Machine-learning estimates for known or invented materials (not simulated directly).

[ML-DD-RSH-CAM] GeO2 in No. 136, substitutional N impurity at the O site (remark: further charges may be stable): acceptor ionization energy (0/-) = 3.36 eV
[ML-r2SCAN with HSE06 band edges] Ag2Al2Te3S in No. 5, S vacancy (remark: further charges may be stable): acceptor ionization energy (0/-) = 1.64 eV
[ML-DFT-HSE06] SnHf2O6 in No. 15, substitutional N impurity at the O site (remark: further charges may be stable): acceptor ionization energy (0/-) = 2.15 eV
[ML-r2SCAN with HSE06 band edges] PbSnMoO6 in No. 143, substitutional Al impurity at the Sn site (remark: further charges may be stable): acceptor ionization energy (0/-) = 0.40 eV